Output of a DFT surrogate for real and hypothetical materials (not calculations)

[ML-DFT (r2SCAN)] Pd2Y2Se3 [R-3m]: estimated band gap = 0.11 eV
[ML-DFT (r2SCAN)] Pd3Cu2Si2 [Pbcm]: estimated band gap = 0.00 eV